Formula, Method, Remark, Energy of formation from the elements [eV per atom]
"amorphous Si–Ba–Al–O–N (34.8 at.% Si, 5.5 at.% Ba, 2.1 at.% Al, 16.1 at.% O and 41.4 at.% N)", ML-r2SCAN+rVV10, a learned potential made the glass, -1.63